# Surrogate-model predictions for real and hypothetical materials (not calculations)

When an aragonite-type LaBO$_3$ (011)/trigonal Pd$_3$P$_2$S$_8$ (0001) heterostructure is calculated with ML-r2SCAN+rVV10 with HSE06 band edges, the E$_v$(LaBO$_3$) - E$_v$(Pd$_3$P$_2$S$_8$) is 0.89 eV.
When a cubic NaCl (100)/cubic Ca$_3$BiN (110) heterostructure is calculated with ML-r2SCAN+rVV10 with HSE06 band edges, the E$_v$(NaCl) - E$_v$(Ca$_3$BiN) is -5.79 eV.